LiBO2 in I-42d, Pd_Li center
functional: ML-HSE06
remark: further charges may be stable
transition level above valence band (+1/0): 4.41 eV